Output of a DFT surrogate for materials that may not exist:

amorphous tantalum bismuth oxynitride (Ta0.74Bi0.26O2.044N0.13) by ML-r2SCAN with HSE06's shift (remark: a learned potential made the glass; this method failed a lab check) → estimated optical band gap (Tauc) 3.97 eV
MoS2 (0001) [P63/mmc] grown on CoSi (110) [P213] by ML-r2SCAN+rVV10 (remark: this method failed a lab check) → work of separation 0.58 J/m^2